Estimated by a model fitted to DFT

formula & functional & remark & work per unit area to separate the interface into two free surfaces [J m⁻²] \\
\hline
MAX-phase Ti2GaN(0001) on a body-centered cubic Li(100) substrate & surrogate r2SCAN+rVV10 & - & 2.01 \\
I-42d CdGeAs2(110) on R3m MoS2(0001) & surrogate r2SCAN+rVV10 & - & 0.25 \\
Pm-3m BaNbO3(100) on P4mm BaTiO3(100) & surrogate r2SCAN+rVV10 & this method failed a lab check: work of separation & 3.06 \\
orthorhombic Ti3B4(001) on an orthorhombic NaAlF4(010) substrate & surrogate r2SCAN+rVV10 & this method failed a lab check: work of separation & 0.38 \\
rhombohedral CdCl2(0001) on a cubic GaAs(111)B substrate & surrogate r2SCAN+rVV10 & - & 0.24 \\
cubic LaMg2(110) on a marcasite-type NiSb2(010) substrate & surrogate r2SCAN+rVV10 & - & 2.12 \\
B2 TbZn(111) on a tetragonal CuAl2(110) substrate & surrogate r2SCAN+rVV10 & - & 2.89 \\
cubic ZrIr3(110) on a TaN(10-11) [P-62m] substrate & surrogate r2SCAN+rVV10 & - & 4.13 \\
Pm-3m ScPt3(100) on Pm-3m KMgF3(100) & surrogate r2SCAN+rVV10 & this method failed a lab check: work of separation & 1.04 \\
cubic TaN(100) on an antifluorite Ir2P(100) substrate & surrogate r2SCAN+rVV10 & - & 4.66 \\
cubic TiC(100) on a hexagonal Zr(10-11) substrate & surrogate r2SCAN+rVV10 & - & 3.75 \\
Fm-3m Cu(111) on Pnnm CuSe2(010) & surrogate r2SCAN+rVV10 & - & 1.5 \\